Surrogate-model predictions for possibly hypothetical materials (not first-principles results).

[ML-DFT (r2SCAN)] S2Ge3 (P6_3/mmc): interband contribution to ε_2 at 1.5 eV = 8.3
[ML-DFT (r2SCAN)] Hf3Pd4Si2 (P-62m): interband contribution to ε_2 at 1.5 eV = 22.1
[ML-DFT (r2SCAN)] Mg9Zn14Ni7 (P6_3/mmc): interband contribution to ε_2 at 1.5 eV = 26.5
[ML-DFT (r2SCAN)] Sr3Mg12Si4Rh2 (Fmmm): interband contribution to ε_2 at 1.5 eV = 20.9